Co5Ru3 (space group P-3m1) was studied in ML-DFT-r2SCAN, where its plasma frequency along the direction where it is highest equals 5.70 eV.
Within ML-r2SCAN+rVV10, Tl2MnS3 (space group P-1) is found to have a predicted band gap volume deformation potential of 2.09 eV.